{"compound": "amorphous As20Sb9Se71", "method": "ML-r²SCAN+rVV10", "remark": "a learned potential made the glass", "formation energy [eV/atom]": -0.02}